Surrogate-model predictions

- monoclinic hafnium(IV) oxide, Cd<sub>Hf</sub>–V<sub>Hf</sub> center: ML-predicted HSE06 pairing energy (> 0 is attractive) for Cd<sub>Hf</sub><sup>2-</sup> + V<sub>Hf</sub><sup>4-</sup> -> (Cd<sub>Hf</sub>–V<sub>Hf</sub>)<sup>6-</sup> -1.3 eV
- monoclinic zirconium(IV) oxide, migration of the As<sub>Zr</sub>–V<sub>Zr</sub> pair, triply negative: estimated r2SCAN migration barrier 3.25 eV
- alpha-Al2O3 (R-3c), As on Al's site next to S on O's site: ML-predicted HSE06 (remark: shallow levels aren't counted) (0/+) CTL above the VBM 3.98 eV
- wurtzite aluminium nitride, Ca<sub>Al</sub>–Re<sub>Al</sub> center: estimated HSE06 pairing energy (> 0 is attractive) for Fermi energy at the conduction band edge -0.31 eV